Values estimated by a neural network for possibly hypothetical materials (not first-principles results)

formula; symmetry; system; theory; result
HfOsP; No. 189; neutral P monovacancy, P-rich chemical potentials; ML-r2SCAN meta-GGA; defect formation energy 1.76 eV
BaHfScTaN4; No. 215; -; ML-r2SCAN meta-GGA; incompressibility 190 GPa